Neural-network predictions for real and hypothetical materials:

1. ThGeS4 (I41/a, No. 88): ML-r2SCAN+rVV10 formation energy per atom -1.31 eV per atom
2. Ba4Sb2O (I4mm), neutral Ba vacancy, Ba-rich: ML-r2SCAN+rVV10 formation energy E_f 3.60 eV
3. half-Heusler DyPdBi, lead substituting for bismuth (Pb_Bi), at the chemical potential limit most favorable to the defect: ML-r2SCAN with HSE06 band edges (remark: further charges may be stable) formation energy (EF = Eg/2) -0.28 eV
4. Mo7Se20 (P3, No. 143): ML-HSE06 hybrid DFT estimated Eg 1.61 eV
5. CdMg3Se4 (P-43m, No. 215), sodium substituting for magnesium (Na_Mg): ML-r2SCAN with HSE06 band edges (remark: further charges may be stable) E(-/0) - E_VBM 0.97 eV
6. Ti (P4132, No. 213), dilute Ir solute: ML-r2SCAN meta-GGA solution energy E_sol (elemental solute reference) -1.97 eV
7. Sr2ScGa11Rh3(211) surface (Pm-3m, No. 221): ML-DFT (PBEsol) surface energy 1.14 J m⁻²
8. CuSi2 (I4/mcm, No. 140), silicon interstitial migration, path: the easiest: ML-r2SCAN on a learned potential's paths E_mig 0.26 eV
9. orthorhombic ZrSi (010) on a cubic SrTiO3 (110) substrate: ML-r2SCAN+rVV10 with HSE06 band edges (remark: this method failed a lab check) n-type barrier height 0.11 eV
10. Nb2W3Mo4 (P-3m1, No. 164): ML-r2SCAN meta-GGA B0 267 GPa
11. AlAs0.1875P0.8125/GaAs0.4375P0.5625 on GaAs(001): ML-HSE06 + SOC (remark: this method failed a lab check) band offset CBM(GaAs0.4375P0.5625) − CBM(AlAs0.1875P0.8125) 0.52 eV
12. cubic PbTe (111) on InSe (0001) (P63/mmc): ML-r2SCAN+rVV10 (remark: this method failed a lab check) work of interfacial separation 0.23 J m⁻²